ML-r2SCAN on a learned potential's paths predicts that Cs migration by the interstitial mechanism in CsBaRu4As4 [P4/mmm] (path: the easiest) has a migration energy ΔE_m of 0.43 eV. ML-r2SCAN meta-GGA gives a triclinic Tl3Pb5ThF17(001) slab [No. 1] a surface formation energy of 0.24 J/m². ML-r2SCAN+U gives the (100) surface of CoGe2F6 [P21/c] (from the bulk band edges) an ionisation energy of 6.98 eV. ML-r2SCAN meta-GGA gives monoclinic AgAl2O2(PO4) [No. 15] a m_h of 9.8 m_0. ML-r2SCAN meta-GGA gives a-HfO2 with a largely disordered ReTa overlayer (remark: a learned potential made the glass; this method failed a lab check) an effective work function of 3.91 eV. ML-r2SCAN meta-GGA predicts that triclinic Na11BaYZr5Sb12 [No. 1] has a static relative permittivity of 21.4. ML-r2SCAN meta-GGA predicts that the (001) surface of Cu3W2O9 [Pnma] (from the bulk band edges) has an ionisation energy of 7.52 eV. ML-HSE06 hybrid DFT gives orthorhombic ScTmS3 [No. 36] a high-frequency dielectric constant of 6.01. an ML model of a dielectric-dependent hybrid + SOC gives La0.5Bi0.5Ga0.5Y0.5O3/PbZr0.75Hf0.25O3 on SrSnO3(001) (remark: this method failed a lab check) a conduction-band edge of PbZr0.75Hf0.25O3 above that of La0.5Bi0.5Ga0.5Y0.5O3 of -0.53 eV. ML-HSE06 hybrid DFT gives monoclinic Ba9Cu2Li4O14 [No. 12] a high-frequency dielectric constant of 4.08. ML-HSE06 hybrid DFT gives monoclinic NdNi2O4 [No. 15] (remark: 4f levels left out) a predicted band gap of 2.16 eV. ML-r2SCAN+rVV10 gives orthorhombic SrCO3 (100) covered by fcc Pt (111) (remark: this method failed a lab check) a work of separation of 0.75 J/m². ML-HSE06 hybrid DFT gives tetragonal NH4LaCl4 [No. 88] a predicted band gap of 5.96 eV. ML-HSE06 hybrid DFT gives non-crystalline Si16.6Ta9.8Sr9.8O56.8N7 (remark: a learned potential made the glass) a predicted band gap including tail states of 4.34 eV. ML-r2SCAN+rVV10 predicts that triclinic Se20H22Ge2O10 [No. 2] has an electron effective mass m* of 1.94 m_0. ML-r2SCAN meta-GGA gives orthorhombic HfMnSi2 [No. 55] a B_0 of 149 GPa.